{"compound": "orthorhombic NiIn₂", "space_group": "Cmce, orthorhombic", "method": "ML-r²SCAN", "Drude plasma frequency [eV]": 5.20}
{"compound": "monoclinic NbAsO₅", "space_group": "Cc, monoclinic", "method": "ML-r²SCAN", "ε(0)": 14.8}
{"compound": "hexagonal Ca₆IrPd₂", "space_group": "P-62m, hexagonal", "method": "ML-r²SCAN", "estimated bandgap [eV]": 0.00}
{"compound": "GaAs/Al₀.₂₅In₀.₇₅P interface grown on InP(001)", "method": "ML-HSE06 + SOC", "remark": "this method failed a lab check", "conduction band offset (In₀.₇₅Al₀.₂₅P relative to GaAs) [eV]": 0.42}
{"compound": "cubic LiNiMg₂", "space_group": "Fm-3m, cubic", "system": "(1 1 0)-oriented surface", "method": "ML-RPBE", "RPBE adsorption energy of CO [eV]": -1.51}
{"compound": "monoclinic MgWMo₂Se₆", "space_group": "C2/m, monoclinic", "method": "ML-r²SCAN", "remark": "without LO-TO splitting", "maximum zone-center phonon frequency (no LO-TO splitting) [cm⁻¹]": 322}
{"compound": "tetragonal Sc₂TiRh₅B₂", "space_group": "P4/mbm, tetragonal", "method": "ML-r²SCAN", "electron-phonon resistivity at 300 K [uOhm cm]": 21.9}
{"compound": "In15PbO24", "space_group": "C2", "method": "ML-r²SCAN", "Drude plasma frequency [eV]": 1.38}
{"compound": "orthorhombic ordered GaSb₀.₁₂₅As₀.₈₇₅", "space_group": "Pmm2, orthorhombic", "method": "ML-HSE06+D3", "formation energy per atom [eV atom⁻¹]": -0.36}
{"compound": "monoclinic YWN₃", "space_group": "C2/c, monoclinic", "system": "Cr dopant on a W site", "method": "ML-r2SCAN with HSE06 band edges", "remark": "further charges may be stable", "acceptor ionization energy (-/0) [eV]": 2.27}
{"compound": "β-In₀.₂₅Al₀.₇₅GaO₃/β-Al₁.₂₅In₀.₂₅Ga₀.₅O₃ interface grown on β-AlIn₀.₅Ga₀.₅O₃(010)", "method": "an ML model of a dielectric-dependent hybrid + SOC", "remark": "this method failed a lab check", "valence band offset (β-Al₀.₇₅In₀.₂₅GaO₃ relative to β-Al₁.₂₅In₀.₂₅Ga₀.₅O₃) [eV]": 0.17}
{"compound": "orthorhombic TiInSb₇F₃₂", "space_group": "P2₁2₁2₁, orthorhombic", "method": "ML-HSE06", "electronic dielectric constant": 2.44}
{"compound": "In₀.₅₆₂₅Al₀.₄₃₇₅As₀.₆₈₇₅Sb₀.₃₁₂₅/GaSb₀.₉₃₇₅P₀.₀₆₂₅ interface grown on InAs₀.₉₃₇₅Sb₀.₀₆₂₅(001)", "method": "ML-HSE06 + SOC", "remark": "this method failed a lab check", "valence band offset (In₀.₅₆₂₅Al₀.₄₃₇₅As₀.₆₈₇₅Sb₀.₃₁₂₅ relative to GaP₀.₀₆₂₅Sb₀.₉₃₇₅) [eV]": -0.48}
{"compound": "cubic YMgRhPt", "space_group": "F-43m, cubic", "system": "(1 1 0)-oriented surface", "method": "ML-r²SCAN", "work function φ [eV]": 3.67}
{"compound": "orthorhombic Gd₄Au₂O₉", "space_group": "Pbcn, orthorhombic", "system": "vacancy on the Au sublattice", "method": "ML-HSE06", "remark": "further charges may be stable", "acceptor ionization energy (-/0) [eV]": 1.40}
{"compound": "La2Sn5 on AlGaN2(000-1)", "method": "ML-r2SCAN with HSE06 band edges", "remark": "this method failed a lab check", "n-SBH [eV]": 2.36}